ML estimates for materials that may not exist.

compound  symmetry  case  theory  remark  result
BiSiTe3  R-3  -  ML-HSE06 with spin-orbit coupling where it matters, averaged at 300 K, over all directions  -  mean hole mass in HSE06 0.40 mₑ
Ca(AsF6)F  P-1  -  ML-HSE06  -  electronic permittivity 2.01
NaNbCa2Al4  P4/mmm  -  ML-r²SCAN  -  phonon-limited resistivity at 300 K 30.1 μΩ cm
Sb3Ca gate electrode on HfO2  -  -  ML-r²SCAN  a learned potential made the glass  unrelaxed work of separation 1.55 J/m²
ThTi7O16  P1  thorium–titanium anti-site defect pair, charge: 0  ML-r²SCAN  -  energy to exchange two nearby atoms 1.40 eV
monolayer h-BN on ZrSiS  -  -  ML-r2SCAN+rVV10  -  unrelaxed work of separation 0.28 J/m²
Nb3Se4 on Si(111), with segregated C  -  -  ML-r2SCAN with HSE06 band edges  this method failed a lab check  electron barrier 0.43 eV
crystalline Ti3TcN4 gate electrode on Al2O3, with 2 interfacial O atoms per nm²  -  -  ML-r²SCAN  a learned potential made the glass  unrelaxed work of separation 2.69 J/m²
glassy La0.59Si0.24Sr0.17O1.535  -  -  ML-r²SCAN  a learned potential made the glass  formation energy -3.44 eV/atom
CsGdTe2  R-3m  -  ML-r2SCAN+rVV10 and PBEsol  -  static dielectric constant 13.0
Y6PtTe3Se2  C2/m  -  ML-r2SCAN+rVV10  -  plasma frequency 2.19 eV
(132)-oriented AlGe2Si2As surface  Imm2  -  ML-r²SCAN  -  surface energy 1.17 J/m2
C4H2N3Te2  P-1  -  ML-HSE06  -  predicted band gap 0.91 eV
TiN (001)/orthorhombic perovskite-structured LaScO3 (010)  -  -  ML-r2SCAN+rVV10 with HSE06 band edges  -  electron barrier 2.09 eV
MgZrZn12Pt4  C2/m  neutral Zn vacancy, Zn-rich  ML-r²SCAN  -  formation energy 0.61 eV
KNbO3/KTa0.5Sb0.5O3 on LaAl0.25Sc0.75O3(001)  -  -  an ML model of a dielectric-dependent hybrid + SOC  this method failed a lab check  electron barrier from the first layer into the second 1.54 eV
Rh2MnSn  Fm-3m  manganese–tin anti-site defect pair, charge: 0  ML-r²SCAN  -  energy to exchange two nearby atoms 1.21 eV
NiSb3  Im-3  -  ML-r²SCAN  -  phonon-limited resistivity at 300 K 33.7 μΩ cm
Zr2Ag on GaAs(110)  -  -  ML-r²SCAN  -  interface energy -0.87 J/m²
ZnO/InxAl1−xN (x = 0.375) heterojunction (substrate: GaN(10−10))  -  -  ML-HSE06 + SOC  this method failed a lab check  electron barrier from the first layer into the second 0.00 eV
Po2B5SF19  R-3  -  ML-r2SCAN+rVV10  -  formation energy -2.65 eV/atom
SrxCa1−xO (x = 0.6)–GaN interface  -  -  ML-r2SCAN with hybrid band edges  a learned potential made the glass; this method failed a lab check  electron barrier 1.02 eV
glassy Al0.46W0.34Zr0.2O2.11  -  -  ML-r2SCAN+rVV10  a learned potential made the glass  density 4.95 g/cm³
(101)-oriented V4Rh5Zn surface  P4/mmm  -  ML-r²SCAN  -  work function 4.32 eV
Zn2Si  Fm-3m  Zn migration by the vacancy mechanism, charge: 2, path: the easiest  ML-r2SCAN on a learned potential's paths  -  migration barrier 0.36 eV
largely disordered Lu3Fe on amorphous Al2O3 with 4.5 O/nm² between them  -  -  ML-r²SCAN  a learned potential made the glass  unrelaxed work of separation 3.88 J/m²
Hf21TiIn6Sb7  C222  -  ML-r²SCAN  -  formation energy -0.43 eV/atom
(211)-oriented NaLi15O8 surface  F-43m  from the bulk band edges  ML-HSE06  -  ionization energy 4.99 eV
glassy Ta0.87Sr0.1Mg0.03O2.3  -  -  ML-r2SCAN+rVV10  a learned potential made the glass  formation energy -3.08 eV/atom
O-doped Al at 750 K  -  -  ML-r²SCAN  -  free energy of segregation to grain boundaries -0.30 eV
glassy Ti0.92W0.08O2.08  -  -  ML-r2SCAN+rVV10  a learned potential made the glass  density 4.24 g/cm³
(0001)-oriented SrPd3Be2 surface  P6/mmm  -  ML-r²SCAN  -  work function 3.05 eV